Values estimated by a neural network for materials that may not exist:

When Mn$_{2}$TiNa$_{6}$O$_{12}$ (No. 63) is calculated with ML-r²SCAN+U and HSE06, the ion-clamped dielectric constant is 3.6.
We ran ML-r²SCAN+rVV10 with HSE06 band edges on Ni(001) on LaOBr(001) (matlockite structure) and found that its n-SBH is 1.4 eV.
When brookite-type TiO$_{2}$(110) with a NiAl(110) overlayer is calculated with ML-r²SCAN+rVV10 (remark: this method failed a lab check), the interfacial work of separation is 1.0 J m-2.
We ran ML-r²SCAN+rVV10 on R-3m HgIn(01-12) on Fm-3m MgO(100) (remark: this method failed a lab check) and found that its interfacial work of separation is 0.5 J m-2.
We ran ML-r²SCAN on a learned potential's paths on O migration by the vacancy mechanism in MgNb2O4 (Pbcn) (charge: -2, path: the easiest) and found that its barrier height for migration is 1.5 eV.
When the In$_{x}$Al$_{1-x}$P (x = 0.3125)/Al$_{x}$Ga$_{1-x}$As (x = 0.0625) interface, strained to AlP (001) is calculated with ML-HSE06 + spin-orbit coupling (remark: this method failed a lab check), the valence band lineup (In$_{0.3125}$Al$_{0.6875}$P measured from Al$_{0.0625}$Ga$_{0.9375}$As) is -0.9 eV.
When a neutral tellurium vacancy in Ta$_{12}$Y$_{4}$Te$_{21}$Se$_{3}$ (No. 12) (μ_Te at the Te-rich limit) is calculated with ML-DFT (r2SCAN), the defect formation energy is 3.0 eV.
When a-TaSiAlYO$_{x}$N$_{y}$ (Ta:Si:Al:Y = 42:33:15:10, O:N = 83:17) is calculated with ML-hybrid DFT (HSE06) (remark: a learned potential made the glass), the estimated electronic band gap taking tail states into account is 3.9 eV.
When the (201) surface of potassium chromium trifluoride (KCrF$_{3}$) (No. 62) is calculated with ML-DFT (r2SCAN), the ionization potential (IP) is 3.3 eV.
We ran an ML model of a learned potential on a-Se$_{37}$Si$_{19}$Te$_{44}$ and found that its dens. is 4.3 g/cc.
We ran ML-hybrid DFT (HSE06) on hydrogen in an interstitial position in Ba$_{3}$NaSiS$_{3}$ (No. 50) (remark: further charges may be stable) and found that its ε(+1/0) − E$_{v}$ is 0.8 eV.
When the (111) surface of Ni9B (P4/m) is calculated with ML-DFT (r2SCAN), the surface energy σ is 2.3 J m-2.